Estimates, from a fitted model

For each compound: ML-estimated Debye temperature [K]; ML-estimated volume per atom [Å³ per atom]; ML-estimated melting point T_m [kelvin]; ML-estimated bulk modulus K [GPa]
NdMn2Ge2: 337 18.28 1595 89
NaCs3Si4: 160 35.9 817 14.6
NdOs2: 203 18.66 2141 186
Y3O2: 401 17.70 2271 111
Ca2Ir: 210 26.2 1275 54
PV3Se8: 192 21.8 1094 38.0
GaCuPrN: 365 16.01 1430 116
Sr2As2S3O2: 253 21.6 1047 36.9